Output of a DFT surrogate for materials that may not exist (not first-principles results)

| Compound | Symmetry | System | Method | Isotopically pure lattice thermal conductivity [W/(m K)] |
|---|---|---|---|---|
| orthorhombic CsCuMo3O10 | Pnma | at a temperature of 300 K | ML-r2SCAN+U | 1.16 |